Surrogate-model predictions

compound	method	remark	W_sep [J m⁻²]
orthorhombic CuTe(001)/cubic LaSe(100)	ML-estimated r2SCAN+rVV10	-	1.17
hexagonal Sm(0001)/tetragonal CoSn2(100)	ML-estimated r2SCAN+rVV10	-	2.47
hexagonal Be(10-11)/tetragonal TiAl(110)	ML-estimated r2SCAN+rVV10	-	3.12
R-3m PtCoO2(0001) on R-3 ZnGeO3(0001)	ML-estimated r2SCAN+rVV10	this method failed a lab check: work of separation	2.84
tetragonal ZnSnSb2(110)/cubic YNiSb(110)	ML-estimated r2SCAN+rVV10	-	1.85
P63/mmc Zn(0001) on Pm-3m MgPd(110)	ML-estimated r2SCAN+rVV10	-	1.89
hexagonal Ho(10-10)/cubic ScAl3(100)	ML-estimated r2SCAN+rVV10	-	2.67
cubic Nb3Ge(100)/cubic HfRu(100)	ML-estimated r2SCAN+rVV10	-	5.09